Estimates, from a fitted model

For each compound: ML-estimated band gap [eV]; ML-estimated formation enthalpy [eV per atom]; ML-estimated polycrystalline Young's modulus [GPa]; ML-estimated room-temperature thermal conductivity [W/(m K)]; ML-estimated shear modulus [GPa]
Li0.4Cu1.6ZnSnS4, 1.58, -0.68, 71, 2.6, 27.6
In0.59Al0.41P, 2.28, -0.51, 99, 13, 38.6
Li2ZnFe3Se5, 1.06, -0.74, 46.2, 2.6, 17.4
KGeAs, 0.88, -0.41, 48.4, 2.2, 19.3
Li3EuHf3Sn4F28, 3.50, -3.31, 52, 1.0, 20.5
KNdSnS4, 2.54, -1.45, 36.0, 1.2, 14.1
Ba3YNb3O12, 4.03, -3.28, 159, 1.0, 61
Ba3As6N8O6, 3.76, -0.98, 81, 3.7, 32.5
InP0.89Sb0.11, 1.09, -0.32, 80, 13, 31.8
Ba2AlLuSe5, 2.61, -1.94, 60, 0.77, 23.7
AlAsS4, 2.74, -0.58, 28.5, 2.8, 11.7
Ga2GePbS6, 2.50, -0.69, 49.7, 1.0, 19.2
Ni0.5Mg0.5O, 4.09, -2.17, 268, 22, 109
LiCu2As3O10, 3.06, -1.41, 93, 3.6, 35.9
Fddd NbTl2AgSe4, 1.67, -0.53, 23.5, 0.42, 8.9
P63/mmc Si0.8Cu0.2, 0.81, 0.03, 137, 25, 54
Eu0.99Ge0.01Te0.99S0.01, 2.08, -1.93, 57, 2.1, 23.2
Rb2Sm4SiO9, 5.23, -3.37, 121, 1.1, 47.4
MgHfN2, 2.58, -1.69, 362, 11, 154
Cr3Ag2GeS8, 1.20, -0.67, 81, 1.0, 30.8
Fe2O2.59F0.41, 2.22, -1.77, 185, 7.9, 68
K0.81In0.9Sn0.19Se2, 2.12, -0.94, 30.5, 0.60, 12.0
Bi1.99Ca0.01Se3, 0.32, -0.30, 48.9, 1.2, 19.3
Cs1.7Rb0.3ReCl6, 2.19, -1.58, 17.4, 0.65, 6.8
LiGa0.25In0.75Te2, 1.77, -0.70, 30.2, 2.4, 11.7
Zn1.007Te0.8694Se0.0756Sb0.049, 1.97, -0.59, 62, 4.4, 23.8
K6Zr4Mo2O17, 3.08, -2.84, 151, 2.9, 59
Rb2Cr5Fe2O19, 1.52, -1.79, 47.6, 2.5, 19.2
Te16H22Cl6F2N2Sn, 1.72, -0.37, 15.5, 0.9, 6.1
yttrium(III) telluride, 1.15, -1.61, 55, 1.7, 22.4
Sn3IO5F, 2.73, -1.79, 86, 3.2, 34.0
C2/m Gd4SnS4Se4, 1.45, -1.82, 75, 0.9, 30.2